Machine-learning estimates, not calculations

1. w-AlN, one Mn atom in an interstitial position with Hf occupying one Al site as its nearest neighbour: ML-estimated HSE06 binding energy evaluated at the valence band's top -1.65 eV